Surrogate-model predictions for materials that may not exist (not first-principles results):

Ac1 Cl6 Cs3 I6 Rb2 Sn2 in C2/c was studied in ML-r2SCAN+rVV10, where its electron effective mass m* equals 0.83 m₀.

iridium germanide (Ir₃Ge₂) in Cmcm was studied in ML-r²SCAN, where its formation enthalpy equals -0.15 eV per atom.

Within ML-r²SCAN, Ni in the Au matrix (T = 500 K) is found to have a grain-boundary segregation free energy ΔG_seg of -0.16 eV.

FePt2 in I4/mmm was studied in ML-PBEsol, where its intrinsic resistivity at 300 K equals 3.93 μΩ-cm.

strontium scandium germanide (SrScGe₃) in P6₃/mmc was studied in ML-r²SCAN, where its plasma energy ħω_p equals 3.23 eV.

Within ML-r2SCAN+U, cobalt iridium oxide (CoIrO₃) in P4̄2₁m is found to have a formation enthalpy of -1.02 eV per atom.

Within ML-r2SCAN+rVV10 with HSE06 band edges, Rb₂PtCl₆(100) with a PtCoO₂(0001) overlayer (remark: this method failed a lab check) is found to have an Ec − EF at the interface of 0.72 eV.

strontium gold fluoride (SrAu₂F₈) in Pmm2 was studied in ML-r²SCAN, where its isotope-pure κph at T = 300 K, averaged over directions (BTE, r2SCAN) equals 1.01 W/m·K.

Within an ML model of a dielectric-dependent hybrid with spin–orbit coupling, a PbTiO₃/KTaₓNb₁₋ₓO₃ (x = 0.5) heterostructure, strained to Y₀.₅Bi₀.₅Al₀.₂₅Sc₀.₇₅O₃ (001) (remark: this method failed a lab check) is found to have a conduction band offset (KTa₀.₅Nb₀.₅O₃ relative to PbTiO₃) of -0.21 eV.

a β-Al₀.₂₅In₀.₂₅Ga₁.₅O₃/β-(AlₓGa₁₋ₓ)₂O₃ (x = 0.375) heterostructure, strained to β-In₀.₂₅Ga₁.₇₅O₃ (010) was studied in an ML model of a dielectric-dependent hybrid with spin–orbit coupling (remark: this method failed a lab check), where its valence band offset (β-Al₀.₂₅In₀.₂₅Ga₁.₅O₃ relative to β-Al₀.₇₅Ga₁.₂₅O₃) equals -0.03 eV.

a CoAl(110) coating on LaInO₃(001) (orthorhombic perovskite type) was studied in ML-r2SCAN+rVV10 (remark: this method failed a lab check), where its interface separation energy equals 2.07 J m-2.

Sc–Si–B glass (11 at.% Sc, 78 at.% Si and 11 at.% B, 2.531 g/cc) was studied in ML-r2SCAN+rVV10 (remark: a learned potential made the glass), where its modulus of elasticity equals 126 GPa.

Within ML-r2SCAN+rVV10, a Cr(110) contact to monolayer PtTe₂ is found to have an unrelaxed work of adhesion of 2.00 J m-2.

O5 Sb1 V1 in P4/n was studied in ML-r2SCAN+rVV10, where its rigidity modulus equals 48.0 GPa.

a film of B₆P(101̄1) on Rb₂PtS₂(011) was studied in ML-r2SCAN+rVV10 (remark: this method failed a lab check), where its work of separation per unit area equals 0.66 J m-2.

Ga3 La2 Mn6 Pd2 Sr3 in Pmc2₁ was studied in ML-r²SCAN, where its estimated band gap equals 0.00 eV.

The (100) surface plane of cesium beryllium chromium selenide (CsBeCrSe₃) in Cmcm (from the bulk band edges) was studied in ML-r2SCAN+rVV10, where its IP equals 4.34 eV.

The (02-1) surface of Y3GaTc2N3 in P1 was studied in ML-r2SCAN+rVV10, where its work function Φ equals 3.30 eV.

Within ML-r²SCAN, N1 Sb1 Sr2 Zn1(001) surface in P4/mmm is found to have a surface energy σ of 0.71 J m-2.

Within ML-r²SCAN, Cd3 Se1 Te2(110) surface in Cc is found to have a surface energy σ of 0.30 J m-2.

Cr3 Gd2 Hf3 O20 Si1 in P2₁/m was studied in ML-GW (G0W0 from r2SCAN), where its estimated band gap equals 4.01 eV.

Within ML-r²SCAN, the a-SiO₂/a-HfO₂ interface with Eu–Tb oxide interlayer (cation ratio 50:50, total cation dose 10.9×10¹⁴ cm⁻²) (remark: a learned potential made the glass; this method failed a lab check; the HfO2 is largely crystalline) is found to have a change in threshold voltage of -0.428 V.

Si(001) covered by LaZn₄ was studied in ML-r2SCAN with HSE06 band edges (remark: this method failed a lab check), where its Ec − EF at the interface equals 0.28 eV.

amorphous Si48Ga6Sb20S26 was studied in an ML model of a learned potential, where its mass per unit volume equals 3.68 g/cc.